At the ML-r2SCAN+U level, orthorhombic TaCr$_2$O$_6$ (Pmn2$_1$) shows a largest atomic moment of 2.15 μB. According to ML-HSE06, rhombohedral KBiMgIrO$_6$ (R3) has a largest atomic moment of 1.16 μB.